According to ML-r2SCAN with HSE06 band edges, the point defect Mg$_{\mathrm{Al}}$ in AlN in P6$_{3}$mc (at the allowed chemical potentials that minimize its formation energy) (remark: further charges may be stable) has a formation energy with the Fermi level at midgap of 0.5 eV.

At the ML model of the study of a defect (r2SCAN+rVV10, against HSE06's band edges) level, the point defect O$_{\mathrm{i}}$ in ordered AgGaTe$_{0.5}$Se$_{1.5}$ in C2 (remark: further charges may be stable) shows a defect formation energy for a midgap Fermi level, minimized over the allowed atomic chemical potentials of 1.7 eV.

According to an ML model of the study of a defect (r2SCAN+rVV10, against HSE06's band edges), the point defect Ag$_{\mathrm{i}}$ in ordered P$_{2}$Se$_{0.75}$S$_{2.25}$ in P$\bar{1}$ (remark: further charges may be stable) has a defect formation energy for a midgap Fermi level, minimized over the allowed atomic chemical potentials of 0.7 eV.

According to an ML model of the study of a defect (r2SCAN, against HSE06's band edges), the point defect Nb$_{\mathrm{Ti}}$ in Ti$_{5}$CdIn$_{3}$O$_{16}$ in Cc (remark: further charges may be stable) has a defect formation energy for a midgap Fermi level, minimized over the allowed atomic chemical potentials of -0.3 eV.

According to ML-r2SCAN with HSE06 band edges, the point defect Ga$_{\mathrm{Ge}}$ in Al$_{6}$Ge$_{5}$ in R$\bar{3}$c (at the allowed chemical potentials that minimize its formation energy) (remark: further charges may be stable) has a formation energy with the Fermi level at midgap of 0.2 eV.

At the ML-r2SCAN+rVV10 with HSE06 band edges level, the point defect Fe$_{\mathrm{S}}$ in GaS in R$\bar{3}$m (at the allowed chemical potentials that minimize its formation energy) (remark: further charges may be stable) shows a formation energy with the Fermi level at midgap of 2.2 eV.

According to an ML model of the study of a defect (r2SCAN, against HSE06's band edges), the point defect Ca$_{\mathrm{i}}$ in MgSiO$_{3}$ in P2$_{1}$/c (remark: further charges may be stable) has a defect formation energy for a midgap Fermi level, minimized over the allowed atomic chemical potentials of 2.7 eV.

At the ML-r2SCAN+rVV10 with HSE06 band edges level, the point defect v$_{\mathrm{Se}}$ in Bi$_{3}$AlSe$_{6}$ in R3m (at the allowed chemical potentials that minimize its formation energy) (remark: further charges may be stable) shows a formation energy with the Fermi level at midgap of 0.6 eV.